A fitted model's guesses for real and hypothetical materials:

When the interchange of one Ga atom and one In atom in Ga3In (Pmmn) (charge: 0) is calculated with ML-r²SCAN, the close anti-site pair energy is 0.1 eV.